Surrogate-model predictions

ML-predicted DFT-HSE06 predicts that a defect pair of F in an interstitial position and Mn in an interstitial position in diamond cubic Si has a binding energy of the complex (neutral defects, > 0 is attractive) of 1.8 eV.
ML-predicted DFT-HSE06 gives a defect pair of O-site N and Al-site Ta in theta-Al2O3 (space group C2/m, #12) (remark: shallow levels aren't counted) an E(3+/2+) - E_VBM of 0.14 eV.
ML-predicted DFT-HSE06 gives a defect pair of Si-site Be and Si-site P in beta-SiC a binding energy of the complex ((Be(Si)-P(Si))^- formed from Be(Si)^2- + P(Si)^+, > 0 is attractive) of 0.97 eV.
estimated DFT-HSE06 predicts that Mg on Hf's site next to interstitial O in monoclinic HfO2 (space group P21/c) (remark: shallow levels aren't counted) has an E(0/2-) - E_VBM of 1.73 eV.